Formula & Symmetry & Functional & Lowest principal unscreened plasma frequency [eV] \\
\hline
Ag$_4$PtSc$_5$ & P4/mmm, no. 123 & ML-DFT-r2SCAN & 4.45 \\